Approximate values: calculated results with some random noise added.

For a nearest-neighbor Ti_Si–Ge_Si pair in 4H-silicon carbide, the (1-/0) acceptor level above the valence band expected from approximate r²SCAN is 2.44 eV.
The valence band lineup (film measured from the substrate) for the Pn-3m SiC₂N₄(110)/Pnma Sb₂S₃(100) heterojunction, according to approximate r2SCAN+rVV10 with HSE06 band edges, is about -1.9 eV.
Applied to As substituting for Ge or Si at the Si₀.₅Ge₀.₅/Si(001) heterointerface (incorporated dose: 1.69x10^14 at/cm2) (remark: the alloy is an ordered stand-in), approximate r²SCAN gives the energy change on moving the impurity from bulk silicon to the interface as 0.02 eV.
The approximate HSE06 number for the E_seg (relative to bulk GaN) of S substituting for N at the Al₀.₂₅Ga₀.₇₅N/GaN(0001) heterointerface (incorporated dose: 2.85x10^14 at/cm2) is 0.0 eV.
Approximate r²SCAN | diffusion of Nb-site Cr via Nb vacancies in Nb (niobium metal) (Im-3m, bcc) | Eb(sol–vac) (attraction positive) | 0.2 eV
Approximate r²SCAN predicts the complex binding energy (energy released on pairing) for (Mg_Ga-Vac_O)′ from Mg_Ga′ + Vac_O× for a nearest-neighbor Vac_O–Mg_Ga pair in beta-gallium(III) oxide (C2/m) to be about 0.13 eV.
In approximate r²SCAN, the valence band lineup (InAs measured from GaSb) associated with the InAs/GaSb(001) interface is -0.36 eV.
Next is S in a void of the film (site 1, with 1 Ti, 3 Ge and 3 Si as neighbours) at a contact of amorphous Ti0.50(Si,Ge)0.50 on Si0.5Ge0.5, wide sample 3, where approximate r2SCAN (VASP, relaxed) puts the change in electron barrier height (ΔΦB,n) at 0.1 eV.
In the case of diffusion of O-site S via O vacancies in HfO₂ (hafnia) (Pca2₁, polar orthorhombic, doubly positive), the migration energy along [0 0 1] from approximate r²SCAN is 1.68 eV.
Going by approximate r²SCAN, the ΔE_seg per defect for a (10-14) grain boundary in Ru, second form, with C in hole 1 should be -2.00 eV.
In this work, the upper-bound estimate of the three-dimensional migration energy barrier for Li migration by the interstitial mechanism in InGaAs2 (P-4m2, ordered zinc-blende, charge +1) at the approximate r²SCAN level is 0.93 eV.
The short answer is that the approximate r²SCAN 3D migration energy barrier Em for diffusion of Cd-site Na via Cd vacancies in CdTe (cadmium telluride) (F-43m, zinc-blende, triply negative) (remark: The guest and the vacancy have formal charges of one sign, so they may repel, and be kept together only by the definition; In r2SCAN a form with the empty site further from the guest, or the host further rearranged, lies up to 0.2 eV below the lowest compact form) is about 0.55 eV.
For a nearest-neighbor N_C–Al_Si pair in 4H-silicon carbide, the approximate HSE06 complex binding energy (energy released on pairing) for Fermi energy at the conduction band edge is about 0.84 eV.
